crystal	space group	system	theory	remark	result
amorphous CaY alloy (atomic ratio Ca:Y = 87:13)	-	-	ML-r2SCAN with HSE06's shift	a learned potential made the glass; this method failed a lab check	estimated Tauc gap 2.33 eV
SrHBr homobilayer	-	-	ML-r2SCAN+rVV10	this method failed a lab check	work of separation 0.320 J/m²
monoclinic AlRhZrO5	Cc	carriers: electrons	ML-HSE06 with spin-orbit coupling where it matters, over all directions	-	mean electron mass 1.44 electron masses
monoclinic La2Co4B6PdO18	P21	-	ML-r2SCAN+U	-	energy of formation -2.39 eV per atom
monoclinic BaZnFeNi3Sb4	C2/c	-	ML-DFT (r2SCAN)	-	plasma frequency 2.33 eV
rhombohedral NiPt2Sn4	R-3m	neutral tin monovacancy (V_Sn), at the Sn-rich extreme	ML-DFT (r2SCAN)	-	defect formation energy 1.73 eV
monoclinic Na3Ni2SbS6	C2/m	-	ML-hybrid DFT (HSE06)	-	estimated band gap 1.98 eV
Ta3Hf–a-ZrO2 interface, with 2 interfacial O atoms per nm²	-	-	ML-DFT (r2SCAN)	a learned potential made the glass; this method failed a lab check	effective work function 3.79 eV
rhombohedral Sc3Tm5O12	R-3	-	ML-DFT (r2SCAN)	without LO-TO splitting	top optical phonon 658 cm⁻¹
ThZrTe6 homobilayer	-	-	ML-r2SCAN+rVV10	this method failed a lab check	work of separation 0.337 J/m²
body-centered cubic Nb	-	dilute Ge solute	ML-DFT (r2SCAN)	-	heat of solution from its element -1.02 eV
monoclinic CuNiZrTe3	C2/m	-	ML-DFT (r2SCAN)	-	plasma frequency 1.68 eV
P6/mmm FeSn (0001) deposited on F-43m AgI (111)B	-	-	ML-r2SCAN+rVV10	this method failed a lab check	work of separation 1.07 J/m²
ZnBr2 homobilayer	-	-	ML-r2SCAN+rVV10	this method failed a lab check	work of separation 0.189 J/m²
orthorhombic Pd5Sn3 (010)	Pbam	-	ML-DFT (r2SCAN)	-	adsorption energy of S by r2SCAN -0.92 eV
HfPtCu	Cmcm	(101) surface	ML-DFT (r2SCAN)	-	surface energy 1.93 J/m²
rhombohedral Ca2La6Te4IrRh	R-3m	-	ML-r2SCAN+rVV10	-	estimated band gap 0.00 eV
orthorhombic InAg4TeW2O12	Cmcm	-	ML-DFT (r2SCAN)	-	energy of formation -1.34 eV per atom
orthorhombic Cr8BiAs7O40 (131)	Cmcm	-	ML-r2SCAN+U	-	surface energy 0.61 J/m²
monoclinic Ti2InRu3Ir2B2	P2/m	-	ML-DFT (r2SCAN)	-	energy of formation -0.63 eV per atom
monoclinic BaSbAs2	C2/m	-	ML-hybrid DFT (HSE06)	-	estimated band gap 0.00 eV
R-3m SrCN2 (01-12) deposited on P-3m1 Cs2PtC2 (10-10), fit 2	-	-	ML-r2SCAN+rVV10	this method failed a lab check	work of separation 0.27 J/m²
trigonal Ti2Ga2C	P-3m1	-	ML-r2SCAN+rVV10	-	energy of formation -0.65 eV per atom
tetragonal ordered CdTe0.5Se0.5	I-42d	cadmium-site indium (In_Cd)	ML-hybrid DFT (HSE06)	further charges may be stable	transition level above valence band (+1/0) 1.48 eV
rhombohedral Na2SnBr6	R-3	-	ML-r2SCAN+rVV10	-	mean electron mass 1.06 electron masses
orthorhombic In20Sn21P3	Pccm	-	ML-r2SCAN+rVV10	-	energy of formation -0.02 eV per atom
PdAl2Ge2As2	P-42m	-	ML-r2SCAN+rVV10	-	energy of formation -0.29 eV per atom
tetragonal ZnGeP2	I-42d	zinc-site lithium (Li_Zn)	an ML model of the study of a defect (r2SCAN, against HSE06's band edges)	further charges may be stable	defect's formation energy in mid-gap, under the growth that favours it 0.30 eV
amorphous Al58Zr42 oxynitride with 21% N	-	-	ML-r2SCAN+rVV10	a learned potential made the glass	Young's modulus 154 GPa
tetragonal Ba8NiCu2	P4/mmm	-	ML-r2SCAN+rVV10	-	energy of formation 0.07 eV per atom
HfTiTe4 homobilayer	-	-	ML-r2SCAN+rVV10	this method failed a lab check	work of separation 0.338 J/m²
Co2Fe4TeSe5	Pm	-	ML-DFT (r2SCAN)	-	mean electron mass 6.5 electron masses